monoclinic ordered Ba$_{0.5}$Ca$_{0.5}$MnO$_3$ (Cm, no. 8), (021)-oriented surface by ML-r2SCAN+U -> energy of occupied surface states above the valence band maximum 0.358 eV
tetragonal Mg$_6$ZnAl (P4/mmm, no. 123) by ML-r2SCAN -> lowest-energy plasmon 11.9 eV
CaAs2O6 (C2/c) by ML-r2SCAN -> hole mass parallel to the c-axis 1.31 m0
hexagonal RbHgCl$_3$ (P6$_3$/mmc, no. 194) by ML-r2SCAN+U+rVV10 -> Debye temperature from the mean phonon frequency 207 K